Surrogate-model predictions

{"formula": "rutile GeO2", "case": "niobium substituting for germanium next to antimony on the germanium site", "xc": "ML-estimated HSE06", "binding energy of the pair in charge state +2 [eV]": -0.29}
{"formula": "2H-MoS2", "case": "Ga on Mo's site next to interstitial F", "xc": "ML-estimated HSE06", "binding energy of the -1 complex [eV]": 0.38}
{"formula": "ferroelectric orthorhombic HfO2", "case": "nearest-neighbour configuration of Fe at an interstitial site and a single W atom replacing Hf", "xc": "surrogate HSE06", "pair binding energy (W_Hf(-4) + Fe_i(0) → W_Hf–Fe_i(-4)) [eV]": 1.11}
{"formula": "monoclinic ZrO2", "case": "Ge on Zr's site next to interstitial Mn", "xc": "surrogate HSE06", "energy gain upon Ge_Zr(-1) + Mn_i(0) → Ge_Zr–Mn_i(-1) [eV]": 1.28}
{"formula": "wurtzite ZnO", "case": "Se_O-Te_O complex", "xc": "ML-estimated HSE06", "binding energy for E_F pinned at the valence band's top [eV]": 0.31}
{"formula": "wurtzite GaN", "sg": "P63mc", "case": "Cr interstitial next to a single B atom replacing Ga", "xc": "estimated HSE06", "binding energy of the pair in charge state +3 [eV]": 1.28}
{"formula": "α-Al2O3", "case": "yttrium replacing an aluminum atom paired with zirconium at an aluminum site", "xc": "ML-predicted HSE06", "equilibrium binding energy at the valence band's top [eV]": -0.09}
{"formula": "zinc-blende InP", "case": "nearest-neighbour configuration of the Mg-on-In substitution and the Li_In substitutional defect", "xc": "ML-estimated HSE06", "binding energy (positive if they attract) (Li_In(0) + Mg_In(-1) → Li_In–Mg_In(-1)) [eV]": 0.2}
{"formula": "c-Si", "case": "Cu atom at an interstitial site beside Pd in place of one Si atom", "xc": "estimated HSE06", "pair binding energy at total charge +1 [eV]": 0.5}
{"formula": "hexagonal La2O3", "case": "1NN complex of an empty La lattice site with substitutional Ag on the La site", "xc": "ML-HSE06", "neutral complex dissociation energy [eV]": 0.99}
{"formula": "BN", "sg": "F-43m", "case": "nearest-neighbor pair of a Zn_B substitution and a F atom occupying a N site", "xc": "estimated HSE06", "complex binding energy for total charge +1 [eV]": 2.99}
{"formula": "HfZrO4", "sg": "Pc", "case": "F_i interstitial beside Y substituting for Hf, an ordered alloy", "xc": "ML-HSE06", "binding energy (positive if they attract) (Y_Hf(0) + F_i(+1) → Y_Hf–F_i(+1)) [eV]": 1.03}
{"formula": "alpha-BeO", "case": "single Fe atom replacing Be adjacent to Br on the O sublattice", "xc": "ML-HSE06", "binding energy of the +3 complex [eV]": -1.15}
{"formula": "zinc-blende ZnS", "sg": "F-43m", "case": "S vacancy as a nearest neighbour of the Ti-on-Zn substitution", "xc": "estimated HSE06", "binding energy (attraction positive) for Ti_Zn(0) + v_S(-2) → Ti_Zn–v_S(-2) [eV]": 1.15}
{"formula": "α-quartz SiO2", "case": "substitutional P on the Si sublattice next to a Na interstitial", "xc": "estimated HSE06", "binding energy (positive if they attract) (Fermi level at the valence band's top) [eV]": -1.29}
{"formula": "hafnon, HfSiO4", "case": "C on O's site next to interstitial H", "xc": "ML-HSE06", "association energy for C_O(-2) + H_i(+1) → C_O–H_i(-1) [eV]": 3.43}